Estimates, from a fitted model

As for In6GeS10, its ML-estimated lattice component of the thermal conductivity is 0.97 W/m·K.